Read every value below as a machine-learned estimate of what the stated method would give, not as a calculation or measurement. Some random noise has been added.

With the ML-estimated HSE06 functional, the neutral-pair binding energy for an extra hafnium atom on the monolayer next to the scandium-on-Mo substitution in monolayer MoSe₂ works out to 1.2 eV.
Question: For the Au(001)/rutile-structured SiO₂(110) boundary decorated with 5.3 boron atoms per square nanometre (remark: this method failed a lab check: a work of adhesion's change between two substrates), what is the impurity-modified work of separation in ML-estimated r2SCAN+rVV10? Answer: 1.12 J/m2.
We report the ML-estimated HSE06 pair binding energy (neutral defects, positive = bound) for the Auᵢ–Bᵢ complex in zinc blende Si₀.₅Ge₀.₅ (F4̄3m, ordered alloy) as 1.7 eV.
The ML-estimated r2SCAN data give the interfacial segregation energy for an interstitial gold atom located at the Si(100)/Tl boundary (remark: an idealized interface) as -2.8 eV.
In ML-estimated HSE06, the attachment energy (one extra neutral interstitial joining a neutral cluster, positive if bound) associated with the Na_i defect attached to a single C3V defect in diamond-cubic Ge (Fd3̄m, no. 227) is about 3.7 eV.
At the ML-estimated HSE06 level, the binding energy (positive if they attract) (between neutral defects) for a complex of substitutional Be on the Zn site and interstitial Sc (Be_Zn–Sc_i) in zinc-blende ZnS is 0.7 eV.
Turning to H on Ge's site next to Y on Si's site in zinc-blende SiGe (F-43m, an ordered alloy), the ML-estimated HSE06 E_bind (positive means attraction) for neutral pair from neutral constituents amounts to 3.1 eV.
Within the ML-estimated HSE06 approximation, the binding energy (neutral pair from neutral constituents, isolated defects minus complex) for a tellurium-for-sulfur substitution adjacent to the titanium interstitial (Te_S–Ti_i) in zinc-blende ZnS (No. 216) takes the value 0.19 eV.
Within the ML-estimated r2SCAN approximation, the work of separation (relaxed, with the impurity staying on whichever surface gives the lower energy) for an interface holding 4.2 atoms/nm² of sulfur between Ta(110) and AlF₃(01-12) (remark: not checked against measurements) takes the value 0.4 J/m2.
As for molybdenum at an interstitial site located at the Si(110)/V boundary (remark: an idealized interface), the interface segregation energy (referenced to the dopant inside the semiconductor, negative if the best interface site attracts it) with ML-estimated r2SCAN comes out at -2.9 eV.
